La3Zr2C7 (C2/m, No. 12), (021) surface
functional: ML-RPBE
adsorption energy of CH3 calculated with the RPBE functional: 0.22 eV

monolayer α-In2Se3 (tetrahedral In down) on Mg(0001)
functional: ML-r²SCAN+rVV10 with HSE06 band edges
remark: this method failed a lab check
n-type Schottky barrier: 0.07 eV

P213 FeSi(100) on C2/c LuNbO4(010)
functional: ML-r²SCAN+rVV10 with HSE06 band edges
valence band offset (FeSi relative to LuNbO4): 3.62 eV

amorphous Al19.4Zn12.3Ca10.1Zr2.2O55.9
functional: ML-r²SCAN
remark: a learned potential made the glass
static relative permittivity εr: 11.1